Estimated by a model fitted to DFT

| formula | symmetry | system | theory | remark | result |
|---|---|---|---|---|---|
| Si | - | Si_i–Si_i center | ML-HSE06 hybrid DFT | - | pairing energy (n-type limit, EF = Ec, positive means attraction) 3.55 eV |
| zinc-blende GaSb | F-43m | C on Ga's site next to S on Sb's site | ML-predicted HSE06 hybrid DFT | - | pairing energy (neutral defects, positive means attraction) 1.1 eV |
| wurtzite BeO | - | complex of Cl at an interstitial site and vanadium at an interstitial site | surrogate HSE06 hybrid DFT | - | pairing energy (Cl_i^+ + vanadium_i^+ ⇌ (Cl_i-vanadium_i)^2+, positive means attraction) 0.75 eV |
| rhombohedral perovskite LaAlO3 | - | Li_La–Mg_La center | ML-estimated HSE06 hybrid DFT | - | pairing energy (EF = Ev + Eg/2, positive means attraction) -0.07 eV |
| AlN | - | I_N–Sc_Al center | surrogate HSE06 hybrid DFT | - | pairing energy (I_N^0 + Sc_Al^0 ⇌ (I_N-Sc_Al)^0, positive means attraction) 0.5 eV |
| cubic Y2O3 | Ia-3 | Ga on Y's site next to Zn on Y's site | estimated HSE06 hybrid DFT | - | pairing energy (neutral defects, positive means attraction) 0.58 eV |
| MgO | - | Ba_Mg–K_Mg center | ML-estimated HSE06 hybrid DFT | shallow levels aren't counted | transition level ε(0/-) measured from the VBM 1.02 eV |
| monoclinic Ga2O3 | - | Ca_Ga–Te_O center | ML-estimated HSE06 hybrid DFT | shallow levels aren't counted | transition level ε(3+/+) measured from the VBM 1.34 eV |
| ZnSe | - | Li_Zn–Li_Zn center | ML-HSE06 hybrid DFT | shallow levels aren't counted | transition level ε(-/2-) measured down from the CBM 2.09 eV |
| HfSiO4 | I41/amd | Mg on Hf's site next to Ta on Si's site | estimated HSE06 hybrid DFT | shallow levels aren't counted | transition level ε(-/2-) measured from the VBM 6.34 eV |
| 3C-SiC | F-43m | Be_C–Ga_C center | ML-predicted HSE06 hybrid DFT | shallow levels aren't counted | transition level ε(0/-) measured from the VBM 1.32 eV |
| GaN | - | C_N–Y_Ga center | ML-predicted HSE06 hybrid DFT | shallow levels aren't counted | transition level ε(3+/0) measured from the VBM 0.31 eV |
| ordered crystalline InGaZnO4 | - | interstitial I diffusion, singly negative | estimated HSE06 hybrid DFT | - | migration barrier 0.94 eV |
| ZnTe | F-43m | Re on Zn's site next to interstitial Te | estimated HSE06 hybrid DFT | - | pairing energy (neutral defects, positive means attraction) 0.6 eV |
| cassiterite (SnO2) | - | Ta_Sn–Y_Sn center | ML-HSE06 hybrid DFT | - | pairing energy (n-type limit, EF = Ec, positive means attraction) 0.74 eV |
| monoclinic ZrO2 | P21/c | Mo_Zr–Ni_i center | ML-HSE06 hybrid DFT | - | pairing energy (Mo_Zr^2+ + Ni_i^+ ⇌ (Mo_Zr-Ni_i)^3+, positive means attraction) -0.22 eV |
| HfZrO4 | Pc | Cd_Hf–Mg_Zr center, ordered mixed crystal | ML-HSE06 hybrid DFT | - | pairing energy (Fermi level at the host's own trapped hole's level, positive means attraction) 0.83 eV |
| Ge | - | Cl_Ge–Li_i center | ML-HSE06 hybrid DFT | shallow levels aren't counted | transition level ε(+/0) measured from the VBM 0.39 eV |
| monoclinic HfO2 | P21/c | Cu_Hf–N_i center | ML-estimated HSE06 hybrid DFT | - | pairing energy (Cu_Hf^0 + N_i^2+ ⇌ (Cu_Hf-N_i)^2+, positive means attraction) 2.53 eV |
| rhombohedral LiTaO3 | - | interstitial Ga diffusion, triply positive | ML-estimated r2SCAN meta-GGA | - | migration barrier 1.98 eV |
| GaAs | - | Ta_Ga–Cu_i center | ML-HSE06 hybrid DFT | - | pairing energy (neutral defects, positive means attraction) 0.46 eV |
| hexagonal BN | - | Ag_B–Sc_B center | ML-estimated HSE06 hybrid DFT | - | pairing energy (Ag_B^+ + Sc_B^+ ⇌ (Ag_B-Sc_B)^2+, positive means attraction) 1.06 eV |
| rutile TiO2 | - | interstitial Ni diffusion, net charge 0 | ML-r2SCAN meta-GGA | - | migration barrier 0.66 eV |
| CdTe | - | Ca_Cd–Zr_Cd center | surrogate HSE06 hybrid DFT | shallow levels aren't counted | transition level ε(2+/0) measured from the VBM 1.44 eV |
| zinc-blende ZnS | - | K_i–N_i center | ML-HSE06 hybrid DFT | shallow levels aren't counted | transition level ε(+/0) measured down from the CBM 2.54 eV |
| A-type La2O3 | - | Al_La–Mg_La center | ML-predicted HSE06 hybrid DFT | - | pairing energy (Al_La^- + Mg_La^- ⇌ (Al_La-Mg_La)^2-, positive means attraction) -0.03 eV |
| zinc-blende SiGe | - | Bi_Ge–K_i center, ordered mixed crystal | surrogate HSE06 hybrid DFT | - | pairing energy (Bi_Ge^+ + K_i^+ + 2 e⁻ ⇌ (Bi_Ge-K_i)^0, positive means attraction) 0.09 eV |
| diamond (C) | - | Bi_C–Sn_C center | ML-predicted HSE06 hybrid DFT | shallow levels aren't counted | transition level ε(+/0) measured from the VBM 3.01 eV |
| GaP | - | interstitial Na diffusion, singly positive | surrogate r2SCAN meta-GGA | - | migration barrier 1.02 eV |
| beta-Si3N4 | - | Al_Si–Te_N center | estimated HSE06 hybrid DFT | - | pairing energy (Al_Si^- + Te_N^- ⇌ (Al_Si-Te_N)^2-, positive means attraction) -0.21 eV |
| zircon (ZrSiO4) | - | Ag_Zr–In_Si center | surrogate HSE06 hybrid DFT | shallow levels aren't counted | transition level ε(3-/4-) measured from the VBM 2.68 eV |
| 2H-WS2 | P63/mmc | C on S's site next to Si on S's site | estimated HSE06 hybrid DFT | - | pairing energy (EF = Ev + Eg/2, positive means attraction) 1.07 eV |